Rough figures, taken from calculations and perturbed at random.

Based on approximate r2SCAN, the free energy of segregation to grain boundaries for cobalt containing dissolved phosphorus at 400 kelvin is estimated at -1.0 eV.
The approximate r2SCAN value of the free energy of segregation to grain boundaries for molybdenum containing dissolved cadmium at 500 kelvin is -1.01 eV.
In the approximate r2SCAN description of nickel containing dissolved aluminum at 650 kelvin, the free energy of segregation to grain boundaries is about -0.05 eV.
Approximate r2SCAN puts the free energy of segregation to grain boundaries for tantalum containing dissolved indium at 450 kelvin at about -0.52 eV.
The value we adopt for the approximate r2SCAN free energy of segregation to grain boundaries of palladium containing dissolved lithium at 800 kelvin is 0.2 eV.
In this work, the free energy of segregation to grain boundaries for aluminum containing dissolved indium at 700 kelvin at the approximate r2SCAN level is about -0.61 eV.
Density functional theory with approximate r2SCAN puts the free energy of segregation to grain boundaries for Ca in Ru at 600 K at -0.7 eV.
Here the free energy of segregation to grain boundaries for nickel containing dissolved copper at 600 kelvin is given by approximate r2SCAN as about -0.03 eV.
For titanium containing dissolved manganese at 400 kelvin, the free energy of segregation to grain boundaries at the approximate r2SCAN level of theory is about -0.2 eV.
The free energy of segregation to grain boundaries for tantalum containing dissolved lanthanum at 650 kelvin, according to approximate r2SCAN, is -1.2 eV.
Note on tungsten containing dissolved aluminum at 400 kelvin: free energy of segregation to grain boundaries with approximate r2SCAN is about -0.64 eV.
For the free energy of segregation to grain boundaries of Li in hcp Co at 550 K, approximate r2SCAN yields about -0.55 eV.
The free energy of segregation to grain boundaries for Ga in hcp Co at 750 K, according to approximate r2SCAN, is -0.06 eV.
Checked the approximate r2SCAN free energy of segregation to grain boundaries for mercury in hexagonal close-packed cobalt at 500 K and got -0.55 eV.
